Estimated by a model fitted to DFT

Calculations on a substitutional palladium impurity neighboring an interstitial nitrogen atom in diamond cubic elemental silicon with ML-predicted hybrid DFT (HSE06) yield an E_bind for Pd_{Si}⁰ + Nᵢ⁰ ⇌ (Pd_{Si}–Nᵢ)⁰ (positive means attraction) of 1.4 eV. Calculations on platinum substituting for silicon neighboring an interstitial sodium atom in β-carborundum with estimated hybrid DFT (HSE06) yield an E_bind for Fermi level at the valence band maximum (positive means attraction) of -0.09 eV. With ML-estimated hybrid DFT (HSE06), we obtain for fluorine substituting for oxygen neighboring germanium substituting for titanium in rutile (titanium(IV) oxide) an E_bind for Fermi level at the host's own trapped hole's level (positive means attraction) of -0.03 eV. Calculations on niobium substituting for hafnium neighboring niobium substituting for hafnium in m-hafnium(IV) oxide with ML-hybrid DFT (HSE06) yield an E_bind for Nb_{Hf}⁰ + Nb_{Hf}⁰ ⇌ (Nb_{Hf}–Nb_{Hf})⁰ (positive means attraction) of 0.13 eV.